LuGaP2 [R-3m] by ML-HSE06 hybrid DFT → estimated band gap 0.00 eV
amorphous Ni89Sr11 oxide by ML-r²SCAN with HSE06's shift (remark: a learned potential made the glass; this method failed a lab check) → estimated band gap energy by the Tauc method 3.74 eV
Yb3Ge5 on AlSb(001) by ML-r²SCAN with HSE06 band edges (remark: this method failed a lab check) → n-type SBH 0.67 eV
a-Nb27Sb6Se67 by ML-r2SCAN meta-GGA (remark: a learned potential made the glass) → static relative permittivity 17.5
BaGaO3 [Cmcm] by ML-r²SCAN+rVV10 → shear modulus μ 27.1 GPa
La2TcI2 [R-3m] by ML-r²SCAN+rVV10 → bulk elastic modulus 26.3 GPa
Ca2AgAsTe [P63/mmc] by ML-HSE06 hybrid DFT → estimated band gap 1.11 eV
C2H8NBr [P21/m], (011) surface, from the bulk band edges by ML-HSE06 hybrid DFT → IP 7.02 eV
Pnma ZrPtGe(101) on 6H SiC(0001)B by ML-r²SCAN+rVV10 with HSE06 band edges (remark: this method failed a lab check) → n-type SBH 1.04 eV
crystalline Ti3Co gate on a-ZrO2 by ML-r2SCAN meta-GGA (remark: a learned potential made the glass; this method failed a lab check) → effective gate work function φm,eff 3.61 eV
NiB8 [Fmmm], (1 3 7) face by ML-r²SCAN+rVV10 → workfunction 5.07 eV
ErMnCoSi2 [Cmme], (1 1 0) face by ML-r2SCAN meta-GGA → workfunction 3.49 eV
ZnBe2Se3 [Cc], Zn on the Se site, in the growth that favours it most by ML-r²SCAN with HSE06 band edges (remark: further charges may be stable) → energy of defect formation with the Fermi level at the gap centre 3.41 eV
MgIn2TiO6 [P4_2/m] by ML-r²SCANh → ΔHf -2.48 eV per atom
hafnium germanate [Cmmm] by ML-HSE06 hybrid DFT → estimated band gap 3.68 eV
B21Fe39Ta15Zr25 amorphous alloy by ML-r2SCAN meta-GGA (remark: a learned potential made the glass) → mass density (ρ) 8.74 g cm⁻³
Fe5Ga3C [P6_3/mcm] by ML-r2SCAN meta-GGA → ħω_p 2.51 eV
Y2MgSe4 [Fd-3m], substitutional Zr on the Y site by ML-r²SCAN+rVV10 with HSE06 band edges (remark: further charges may be stable) → ε(+/0) − Ev 1.83 eV
GeIrO3 [C222] by ML-r2SCAN meta-GGA → bulk elastic modulus 155 GPa
CaCu16Ni2GeIr [P23], (2 1 1) face by ML-RPBE → H adsorption energy (RPBE) -0.49 eV
Cu(111) on BaF2(110) (fluorite structure) by ML-r²SCAN+rVV10 with HSE06 band edges → n-type SBH 4.08 eV
a-B40H37O13Si10 (mass density 1.885 g cm⁻³) by ML-r²SCAN+rVV10 (remark: a learned potential made the glass) → Young's modulus of elasticity 87 GPa
a-Ga22Ge37Se41 by ML-r²SCAN+rVV10 (remark: a learned potential made the glass) → formation energy E_f -0.24 eV per atom
a-Ge13Sb12Se33Te42 by an ML model of a learned potential → mass density (ρ) 5.08 g cm⁻³